Learned estimates of DFT results.

At the ML-r2SCAN meta-GGA level, Rb3NiH5 in Cmcm shows a static dielectric constant κ of 8.6.
According to ML-r2SCAN meta-GGA, rhombohedral I₆MoO₁₈Rb₂ in No. 148 has a static dielectric constant κ of 14.3.
At the ML-r2SCAN meta-GGA level, triclinic Nb₃O₁₈Pr₇ in No. 1 shows a static dielectric constant κ of 22.8.
According to ML-r2SCAN meta-GGA, orthorhombic CdO₃Pt in No. 44 has a static dielectric constant κ of 12.9.